Output of a DFT surrogate (not calculations):

formula, theory, remark, predicted Tauc gap [eV]
amorphous Sr66N34 oxide, ML-r²SCAN with HSE06's shift, a learned potential made the glass; this method failed a lab check, 3.83